# Surrogate-model predictions for known or invented materials

* HfScMgLuO₆ (P2₁): ML-r2SCAN r2SCAN gap without the coupling 5.35 eV
* Ta₄Sr₅O₁₅ (P-3c1): ML-r2SCAN hole density of states mass 6.6 m_e
* ZrLiAs (P4/nmm): ML-r2SCAN cohesive energy 4.29 eV/atom
* MgCN2 (I-42d): ML-r2SCAN+rVV10 magnetic moment 0.000 μB/atom